{"compound": "NaTiSe2", "space_group": "R-3m", "method": "ML-r²SCAN", "plasma frequency [eV]": 1.25}
{"compound": "Hf3Sc13Co2", "space_group": "P3m1", "method": "ML-r²SCAN", "plasma frequency [eV]": 1.30}
{"compound": "NbPdFeCu", "space_group": "P3", "method": "ML-r²SCAN", "plasma frequency [eV]": 2.81}
{"compound": "Ra2Sr13Ta3O22", "space_group": "Immm", "method": "ML-r²SCAN", "plasma frequency [eV]": 1.01}
{"compound": "KIr3B2", "space_group": "P-3c1", "method": "ML-r2SCAN+rVV10", "plasma frequency [eV]": 4.63}
{"compound": "Ca2NiY7", "space_group": "P-4m2", "method": "ML-r²SCAN", "plasma frequency [eV]": 1.51}
{"compound": "Cu6ScO8I", "space_group": "Fm-3m", "method": "ML-r²SCAN", "plasma frequency [eV]": 1.33}
{"compound": "Ca2Lu4Sb12Pt3Rh9", "space_group": "Cmmm", "method": "ML-r²SCAN", "plasma frequency [eV]": 2.80}
{"compound": "EuNi2As2", "space_group": "I4/mmm", "method": "ML-r²SCAN", "plasma frequency [eV]": 3.73}
{"compound": "La4PtZn", "space_group": "C2/c", "method": "ML-r²SCAN", "plasma frequency [eV]": 2.23}
{"compound": "Ru12In2B7", "space_group": "I-42d", "method": "ML-r²SCAN", "plasma frequency [eV]": 2.41}
{"compound": "Cs3RbTaO4", "space_group": "P4/m", "method": "ML-r2SCAN, from the Fermi surface", "⟨ωp⟩ [eV]": 1.05}
{"compound": "La2Pd3OsAs4", "space_group": "P-4m2", "method": "ML-r²SCAN", "plasma frequency [eV]": 3.16}
{"compound": "ZrTa4Cr7Ge4N4", "space_group": "P-4m2", "method": "ML-r²SCAN", "plasma frequency [eV]": 2.23}
{"compound": "Y3Pt2Au", "space_group": "P4/mmm", "method": "ML-r²SCAN", "plasma frequency [eV]": 5.92}
{"compound": "SrIr4Ga6", "space_group": "P-6m2", "method": "ML-r²SCAN", "plasma frequency [eV]": 4.15}